Predictions of a model fitted to DFT for real and hypothetical materials:

BeNa2I4 (space group Pmn2_1, #31) by ML-HSE06 hybrid DFT -> predicted band gap 4.96 eV
Ga6Bi17NbO36 (space group P1) by ML-HSE06 hybrid DFT -> predicted band gap 1.19 eV
CeAg3F7 (space group Cm, #8) by ML-HSE06 hybrid DFT -> predicted band gap 2.50 eV
IrSr2SbN (space group P4/mmm, #123) by ML-HSE06 hybrid DFT -> predicted band gap 0.00 eV
Si2TeO7 (space group P-31c, #163) by ML-HSE06 hybrid DFT -> predicted band gap 5.06 eV
BrSb5Se4 (space group P-31m) by ML-HSE06 hybrid DFT -> predicted band gap 0.00 eV
MoMgLiNa3O6 (space group C2, #5) by ML-HSE06 hybrid DFT -> predicted band gap 4.11 eV
Zn3Te2O (space group P6_3/mmc, #194) by ML-HSE06 hybrid DFT -> predicted band gap 0.75 eV
Y6Ca3NaFrTe13 (space group P4/nmm, #129) by ML-HSE06 hybrid DFT -> predicted band gap 1.13 eV
TlInICl (space group R3m) by ML-HSE06 hybrid DFT -> predicted band gap 2.06 eV
indium oxide fluoride (space group Pnma, #62) by ML-HSE06 hybrid DFT -> predicted band gap 3.12 eV
Zn15Mg3Ge2F40 (space group P1, #1) by ML-HSE06 hybrid DFT -> predicted band gap 4.86 eV
Gd2Bi4O9 (space group Ibam) by ML-HSE06 hybrid DFT -> predicted band gap 2.89 eV
Zr3Ti2O10 (space group P4_2/mnm, #136) by ML-HSE06 hybrid DFT -> predicted band gap 4.07 eV
CeCaK2Te4 (space group P2/m, #10) by ML-DD-r2SCANH with spin-orbit coupling -> predicted band gap 1.49 eV
Ni6EuS8 (space group R-3, #148) by ML-HSE06 hybrid DFT -> predicted band gap 0.00 eV
V3Ba6SbO16 (space group Fmm2, #42) by an ML model of an optimally tuned hybrid -> predicted band gap 5.79 eV
UScF6 (space group Fm-3m, #225) by ML-HSE06 hybrid DFT -> predicted band gap 2.39 eV
In7RbTe20 (space group P-1, #2) by ML-HSE06 hybrid DFT -> predicted band gap 1.33 eV
Ta3BiNa11KO16 (space group P1, #1) by ML-HSE06 hybrid DFT -> predicted band gap 3.74 eV
AgCuTe2Se4 (space group C2/c) by ML-HSE06 with spin-orbit coupling -> predicted band gap 0.43 eV
C4H7SrBr3O6S (space group P-1, #2) by ML-HSE06 hybrid DFT -> predicted band gap 5.15 eV
VTaK4PS9 (space group Pnma, #62) by ML-HSE06 hybrid DFT -> predicted band gap 2.50 eV
WCr2AlO8 (space group I-4m2, #119) by ML-HSE06 hybrid DFT -> predicted band gap 0.30 eV
UNa2Cl6 (space group P4_2/mnm, #136) by ML-GW (G0W0 from r2SCAN) -> predicted band gap 3.73 eV
Ag8In7BO16 (space group P-3m1) by ML-HSE06 hybrid DFT -> predicted band gap 1.55 eV
Cr2MgLi36Ge6Se19 (space group P-4m2, #115) by ML-HSE06 hybrid DFT -> predicted band gap 0.85 eV
Cu16GaAl15Se16S16 (space group C2) by ML-HSE06 hybrid DFT -> predicted band gap 2.57 eV
BiAl2BO6 (space group C2/c) by ML-HSE06 hybrid DFT -> predicted band gap 4.62 eV
YMnV2O5 (space group Cmc2_1, #36) by ML-HSE06 hybrid DFT -> predicted band gap 2.11 eV
HfCe2Se5 (space group Pnma, #62) by ML-HSE06 hybrid DFT -> predicted band gap 1.67 eV
Ti4Y2Ba2GeO15 (space group C2, #5) by ML-G0W0 with spin-orbit coupling -> predicted band gap 4.29 eV